# Learned estimates of DFT results for materials that may not exist (not simulated directly)

CoIn2O4 (space group I41/amd); ML-r²SCAN+U and PBEsol+U; reflectance in the transparent region below the gap: 0.132